Approximate values from a learned model (not calculations)

ML-DFT-HSE06 run on tetragonal Ca5P3F (space group I4/mcm, No. 140) finished: ε_inf = 6.91
ML-DFT-r2SCAN run on cubic Sc5Sm3O12 (space group Ia-3d, No. 230) finished: ε_inf = 4.07
ML-r²SCAN+U and HSE06 run on NiMnGd2O6 (space group P-31c) finished: ε_inf = 5.39
ML-DFT-r2SCAN run on triclinic Ga4Sc4O11 (space group P1, No. 1) finished: ε_inf = 4.95
ML-DFT-r2SCAN run on orthorhombic PbTiYb4O10 (space group Pnma, No. 62) finished: ε_inf = 5.02
ML-DFT-r2SCAN run on tetragonal AlRh2Hf2Sb (space group I-42d, No. 122) finished: ε_inf = 16.5
ML-DFT-HSE06 run on monoclinic LaAsO3 (space group P21/m, No. 11) finished: ε_inf = 4.30
ML-DFT-r2SCAN run on orthorhombic SnNa2Se2 (space group Cmc21, No. 36) finished: r2SCAN high-frequency relative permittivity = 6.58
ML-DFT-HSE06 run on monoclinic MgBa2Si2O7 (space group C2/c, No. 15) finished: ε_inf = 2.77
ML-DFT-HSE06 run on monoclinic Pb3PdRb2Cl12 (space group C2/c, No. 15) finished: ε_inf = 3.67
ML-DFT-HSE06 run on trigonal TaLiNa4F10 (space group P3, No. 143) finished: ε_inf = 1.98
ML-DFT-HSE06 run on Mn3Bi2S9 (space group P-3m1) finished: ε_inf = 14.4